These calculated values have been blurred a little, so none is exact

formula  space group  case  theory  remark  result
Si2N2O  Cmc21  H at an interstitial site in the first coordination shell of B occupying one Si site  approximate HSE06  B_Si–H_i(-2) is lower with its parts further apart  pair binding energy for a Fermi level at the conduction band's bottom -0.44 eV
hexagonal GaN  -  complex of substitutional P on the N site and the Ga vacancy at nearest-neighbour separation  approximate HSE06  P_N–v_Ga can rearrange into a lower defect  binding energy at E_F = the conduction band's bottom 1.18 eV